crystalline HfTiC2 on amorphous ZrO2 by ML-r2SCAN meta-GGA (remark: a learned potential made the glass) → unrelaxed W_sep 2.1 J/m²
amorphous ZrO₂/crystalline Mg₃VN₄ interface, with 7 interfacial O atoms per nm² by ML-r2SCAN meta-GGA (remark: a learned potential made the glass) → unrelaxed W_sep 3.9 J/m²
crystalline ZnRu on amorphous Al2O3 with 7 O/nm² between them by ML-r2SCAN meta-GGA (remark: a learned potential made the glass) → unrelaxed W_sep 2.2 J/m²
amorphous HfO₂/AlW interface by ML-r2SCAN meta-GGA (remark: a learned potential made the glass) → unrelaxed W_sep 2.2 J/m²
amorphous SiO₂/crystalline Mo₃HfC₄ interface by ML-r2SCAN meta-GGA (remark: a learned potential made the glass) → unrelaxed W_sep 0.8 J/m²
amorphous HfO₂/crystalline Mo₃NbN₄ interface by ML-r2SCAN meta-GGA (remark: a learned potential made the glass) → unrelaxed W_sep 2.2 J/m²
amorphous ZrO₂/crystalline W₃ZrC₄ interface by ML-r2SCAN meta-GGA (remark: a learned potential made the glass) → unrelaxed W_sep 2.0 J/m²
amorphous Al₂O₃/Ir₃Tc interface, with 2 interfacial O atoms per nm² by ML-r2SCAN meta-GGA (remark: a learned potential made the glass) → unrelaxed W_sep 1.7 J/m²
amorphous Al₂O₃/BaOs interface by ML-r2SCAN meta-GGA (remark: a learned potential made the glass) → unrelaxed W_sep 1.8 J/m²
CaSi on amorphous ZrO2 with 2 O/nm² between them by ML-r2SCAN meta-GGA (remark: a learned potential made the glass) → unrelaxed W_sep 3.1 J/m²
amorphous ZrO₂/BeV interface by ML-r2SCAN meta-GGA (remark: a learned potential made the glass) → unrelaxed W_sep 3.4 J/m²
amorphous HfSiO₄/crystalline HfZrN₂ interface, with 2 interfacial O atoms per nm² by ML-r2SCAN meta-GGA (remark: a learned potential made the glass) → unrelaxed W_sep 2.8 J/m²
amorphous HfSiO₄/largely disordered AlCa interface by ML-r2SCAN meta-GGA (remark: a learned potential made the glass) → unrelaxed W_sep 2.5 J/m²
amorphous HfO₂/MnSr interface by ML-r2SCAN meta-GGA (remark: a learned potential made the glass) → unrelaxed W_sep 2.5 J/m²
amorphous HfSiO₄/crystalline MoNb interface by ML-r2SCAN meta-GGA (remark: a learned potential made the glass) → unrelaxed W_sep 1.8 J/m²
amorphous ZrO₂/crystalline Ni₃Fe interface by ML-r2SCAN meta-GGA (remark: a learned potential made the glass) → unrelaxed W_sep 1.6 J/m²
Co3Cr on amorphous HfO2 by ML-r2SCAN meta-GGA (remark: a learned potential made the glass) → unrelaxed W_sep 2.3 J/m²
amorphous Al₂O₃/crystalline HfYC₂ interface by ML-r2SCAN meta-GGA (remark: a learned potential made the glass) → unrelaxed W_sep 3.7 J/m²
amorphous ZrO₂/crystalline PdRe interface, with 4.5 interfacial O atoms per nm² by ML-r2SCAN meta-GGA (remark: a learned potential made the glass) → unrelaxed W_sep 2.5 J/m²
amorphous Al₂O₃/crystalline TaVN₂ interface by ML-r2SCAN meta-GGA (remark: a learned potential made the glass) → unrelaxed W_sep 1.7 J/m²
W3Au on amorphous HfSiO4 by ML-r2SCAN meta-GGA (remark: a learned potential made the glass) → unrelaxed W_sep 0.9 J/m²
amorphous HfO₂/HfTl interface, with 7 interfacial O atoms per nm² by ML-r2SCAN meta-GGA (remark: a learned potential made the glass) → unrelaxed W_sep 3.7 J/m²
crystalline Lu3RuN4 on amorphous ZrO2 with 4.5 O/nm² between them by ML-r2SCAN meta-GGA (remark: a learned potential made the glass) → unrelaxed W_sep 4.6 J/m²
amorphous ZrO₂/Sr₃Mg interface by ML-r2SCAN meta-GGA (remark: a learned potential made the glass) → unrelaxed W_sep 3.0 J/m²